Every entry in this file is a machine-learned estimate of what the listed functional would return, not a calculated or measured result. Some random noise has been added.

Using surrogate HSE06, we find that the pair binding energy (neutral charge states, negative if unbound) for a defect pair in SiGe with F occupying one Ge site next to one Sc atom in place of a host Si atom is 3.36 eV.
The pair binding strength (energy by which the neutral pair lies below its separate neutral constituents) that surrogate HSE06 assigns to a pair of adjacent defects in SiGe (F-43m) comprising Se substituting for Ge and an interstitial Ni atom is 0.8 eV.
Next is the vacancy-centred S4V cluster in Si (remark: all defects neutral), where surrogate HSE06 puts the total vacancy-dopant binding energy at 11.0 eV.
With exchange and correlation described by surrogate HSE06, the association energy (energy released on pairing, with all species neutral) for a complex of a single Mg atom replacing Si and Ga substituting for Si at nearest-neighbour separation in silicon is 0.6 eV.
In surrogate HSE06, the neutral binding energy (referenced to the two isolated neutral defects, positive if pairing is favoured) associated with one O atom in an interstitial position in the first coordination shell of Cd occupying one Si site in SiGe (F-43m) is 0.49 eV.
Based on surrogate HSE06, the interstitial-to-cluster binding energy for a vacant site bordered by four B in substitutional positions in silicon with the F interstitial attached (remark: all defects neutral) is estimated at 3.0 eV.
Based on surrogate HSE06, the interstitial detachment energy (cost of moving the added interstitial far from the cluster, all species neutral) for the defect in silicon made by adding an extra Nb atom between lattice sites to a dopant-vacancy complex of composition AlV is estimated at 2.6 eV.
